Estimated by a model fitted to DFT

Calculations on Cmce Ga(111) on P63/mmc Ti2GaN(0001) with ML-predicted r²SCAN+rVV10 yield a work of separation of 3.9 J/m².
Calculations on Cmcm ScGe(001) on Fm-3m Ag(110) with ML-predicted r²SCAN+rVV10 yield a work of separation of 1.7 J/m².
Calculations on a PrH2(110)/Ga2Se3(010) stack with ML-predicted r²SCAN+rVV10 (remark: this method failed a lab check: work of separation) yield a work of separation of 1.5 J/m².
With ML-predicted r²SCAN+rVV10, we obtain for a Cu2MgSiSe4(010)/SrZn2As2(10-11) stack a work of separation of 0.4 J/m².